# Surrogate-model predictions for possibly hypothetical materials

ML-r²SCAN run on glassy Si0.81Mg0.19O1.81 (remark: a learned potential made the glass) finished: formation energy per atom = -2.9 eV/atom
ML-r2SCAN+rVV10 with HSE06 band edges run on Pd(111) on La2O3(0001) finished: Schottky barrier to the conduction band = 2.9 eV
ML-r2SCAN+rVV10 run on LaAl3Te6 in C2/m, no. 12 finished: effective mass of electrons = 0.5 m_e
ML-r²SCAN run on Ni6CuGa5 in Cmmm, no. 65, neutral Ga vacancy defect, gallium chemical potential at its upper limit finished: energy of formation = 1.3 eV
ML-r2SCAN+rVV10 run on glassy Al26Se74 (remark: a learned potential made the glass) finished: Young modulus = 21 GPa
ML-r2SCAN+U run on TiV2O7 in C2/c finished: K_0 = 114 GPa
ML-r²SCAN run on HfIn2SnGeO8 in Cmc2_1, no. 36 finished: shear modulus = 52 GPa
ML-r²SCAN run on Zn2V2O7 in C2/c, (11-1) surface finished: valence band maximum below the vacuum level = 7.5 eV
ML-r²SCAN run on FeNiPdPt in I-4m2, no. 119 finished: unscreened plasma frequency = 5.8 eV
ML-r²SCAN run on ZnO(0001) covered by Gd5Si3 finished: areal energy density of the interface = -4.3 J m-2
ML-r2SCAN and HSE06 run on Gd2W2O9 in P-1 finished: ε(0) = 21
ML-r2SCAN+rVV10 run on LiAgYI5 in C2/c, no. 15 finished: ΔE_f = -1.2 eV/atom
ML-HSE06+SOC run on In0.0625Al0.5625Ga0.375As/Ge on ZnTe(001) (remark: this method failed a lab check) finished: conduction band offset (Ge relative to In0.0625Al0.5625Ga0.375As) = -0.5 eV
ML-r2SCAN+rVV10 run on amorphous Al51B27Mg22 oxynitride with 59% N (remark: a learned potential made the glass) finished: Young modulus = 160 GPa
ML-r2SCAN+rVV10 run on C6Cl8N2S4 in P2_1/c, no. 14 finished: hole effective mass m_h* = 6 m_e
ML-r²SCAN run on YIn3 on InAlP2(001) finished: areal energy density of the interface = 0.1 J m-2
ML-r2SCAN+rVV10 run on TiZrC2(10-14) in R-3m, no. 166 finished: specific surface energy = 1.9 J m-2
ML-r²SCAN run on La2Ni in P4_2/mnm, no. 136 finished: ΔE_f = -0.2 eV/atom
ML-HSE run on RbC4O3SF9 in P21/c finished: estimated band-gap energy = 7.9 eV
an ML model of the study of adsorption in HSE06+D4 (starting from r2SCAN's structures) run on Sc3Te2Se2(131) in C2/m, no. 12 finished: CO adsorption energy (HSE06+D4) = -0.8 eV
ML-r²SCAN run on Ag2ZnGa(013) in Imm2, no. 44 finished: work function Φ = 4.3 eV
ML-r2SCAN with HSE06 band edges run on Si in Fd-3m, P on Si's site (remark: further charges may be stable) finished: (1-/0) level relative to the valence band maximum = 1.4 eV
ML-r2SCAN+rVV10 with HSE06 band edges run on MgSc2S4(100) contacted by TaN(11-20) [P-62m] (remark: this method failed a lab check) finished: Schottky barrier to the conduction band = 1.1 eV
ML-r2SCAN+rVV10 run on AgZn2GaTe4 in I-42m, no. 121, neutral Zn vacancy defect, zinc chemical potential at its upper limit finished: energy of formation = 2.1 eV